- Ag(O2)F (C2221): ML-r2SCAN+rVV10 width of the largest phonon bandgap 901 cm-1
- Ru₃Mn₄Bi₄ (I4̄2m): ML-DFT (r2SCAN) width of the largest phonon bandgap 10 cm-1